Rough figures, taken from calculations and perturbed at random

Hf0.5Zr0.5O2 in hafnia's polar orthorhombic form, with Hf and Zr in alternate (001) planes, F at an O site next to a Zr vacancy | approximate HSE06 (remark: F_O–v_Zr can rearrange into a lower defect) | ε(-1/-3) above the valence band maximum: 1.93 eV